Predictions of a model fitted to DFT for known or invented materials (not simulated directly)

Ga3AgMg4 (Pmma, #51), (101) facet
functional: ML-DFT (r2SCAN)
specific surface energy: 0.75 J/m2

PdUY3Cs3Se10 (R-3, #148), (0001) facet
functional: ML-r2SCAN+rVV10
specific surface energy: 0.27 J/m2

Hf3Sc4O12 (P-1, #2), (01-1) facet
functional: ML-DFT (r2SCAN)
specific surface energy: 1.13 J/m2

NiGeO3 (Pnma, #62), (013) facet
functional: ML-DFT (r2SCAN)
specific surface energy: 1.24 J/m2

AuReTa6 (P4/mmm, #123), (100) facet
functional: ML-r2SCAN+rVV10
specific surface energy: 3.03 J/m2

TaGaSrRaO6 (F-43m, #216), (311) facet
functional: ML-DFT (r2SCAN)
specific surface energy: 1.26 J/m2

MgPbF6 (R-3, #148), (01-12) facet
functional: ML-r2SCAN+rVV10
specific surface energy: 0.59 J/m2

AsPF6 (Pmm2, #25), (032) facet
functional: ML-r2SCAN+rVV10
specific surface energy: 0.11 J/m2

AlPtC (Cmce, #64), (310) facet
functional: ML-DFT (r2SCAN)
specific surface energy: 1.40 J/m2

ThBa2Li2S5 (C2/m, #12), (31-1) facet
functional: ML-r2SCAN+rVV10
specific surface energy: 0.59 J/m2

PtO3 (R-3c), (11-20) surface
functional: ML-DFT (r2SCAN)
specific surface energy: 0.99 J/m2

K3PO4 (Pnma, #62), (011) facet
functional: ML-DFT (r2SCAN)
specific surface energy: 0.40 J/m2

AlZnRu4WTi (P4/mmm, #123), (111) facet
functional: ML-DFT (r2SCAN)
specific surface energy: 2.87 J/m2

Ag3CuTa2 (P-4m2, #115), (001) facet
functional: ML-DFT (r2SCAN)
specific surface energy: 1.03 J/m2

Al5CuW2 (P-4m2, #115), (001) facet
functional: ML-r2SCAN+rVV10
specific surface energy: 2.41 J/m2

PbMgPd4Sc2 (P-3m1, #164), (10-13) facet
functional: ML-DFT (PBEsol)
specific surface energy: 1.29 J/m2